Neural-network predictions for possibly hypothetical materials (not first-principles results):

ML-r2SCAN run on Ca2SiB2O7 (P-421m) finished: max. longitudinal piezo voltage constant g = 12 mV m/N
ML-r²SCAN+rVV10 and r²SCAN run on BaAg2SiTe3S (P1) finished: max. longitudinal piezo voltage constant g = 158 mV m/N
ML-r²SCAN and HSE06 run on Gd4Mg3SbRhS9O4 (R3) finished: max. longitudinal piezo voltage constant g = 60 mV m/N
ML-r2SCAN run on Li2ZnGe (F-43m) finished: max. longitudinal piezo voltage constant g = 31 mV m/N
ML-r2SCAN run on Rb2SnTeO6 (Pnn2) finished: max. longitudinal piezo voltage constant g = 11 mV m/N
ML-r2SCAN run on CuBe2AlSe4 (I-42m) finished: max. longitudinal piezo voltage constant g = 16 mV m/N
ML-r²SCAN+U and HSE06 run on KNiP3O9 (P-6c2) finished: max. longitudinal piezo voltage constant g = 14 mV m/N
ML-r²SCAN+rVV10 and r²SCAN run on Mg2Al6ZnSb3P5 (P1) finished: max. longitudinal piezo voltage constant g = 12 mV m/N
ML-r2SCAN run on NaSmP2S6 (P21) finished: max. longitudinal piezo voltage constant g = 72 mV m/N
ML-r2SCAN run on Na14V7W3O26 (C2) finished: max. longitudinal piezo voltage constant g = 14 mV m/N
ML-r²SCAN+rVV10 and r²SCAN run on CuCd2GaS4 (I-42m) finished: max. longitudinal piezo voltage constant g = 56 mV m/N
ML-r²SCAN+rVV10 and r²SCAN run on BaAgAuSnS4 (C2) finished: max. longitudinal piezo voltage constant g = 89 mV m/N
ML-r2SCAN run on LaSnSbO6 (P312) finished: max. longitudinal piezo voltage constant g = 12 mV m/N
ML-r2SCAN run on AuBC4N4 (P-43m) finished: max. longitudinal piezo voltage constant g = 147 mV m/N
ML-r²SCAN+rVV10 and r²SCAN run on Zn2Ge2AsP3 (C2) finished: max. longitudinal piezo voltage constant g = 8 mV m/N
ML-r²SCAN+U and HSE06 run on NiV3O9 (Cc) finished: max. longitudinal piezo voltage constant g = 36 mV m/N
ML-r2SCAN run on KLiN2H4Ti2O6 (P21) finished: max. longitudinal piezo voltage constant g = 96 mV m/N
ML-r2SCAN run on ScCd2Ga7P12 (Cm) finished: max. longitudinal piezo voltage constant g = 17 mV m/N
ML-r2SCAN run on Mg2Sc2O5 (R3m) finished: max. longitudinal piezo voltage constant g = 11 mV m/N
ML-r2SCAN run on Ra6Hf2ZrTi3O18 (Cmc21) finished: max. longitudinal piezo voltage constant g = 30 mV m/N
ML-r2SCAN run on Na7AgPd4Te8 (Pmn21) finished: max. longitudinal piezo voltage constant g = 46 mV m/N
ML-r2SCAN run on BaMn3Te2S2 (P3121) finished: max. longitudinal piezo voltage constant g = 39 mV m/N
ML-r2SCAN run on RaSr3Zr4O12 (Pm) finished: max. longitudinal piezo voltage constant g = 6 mV m/N
ML-r2SCAN run on Gd2W3O12 (P213) finished: max. longitudinal piezo voltage constant g = 54 mV m/N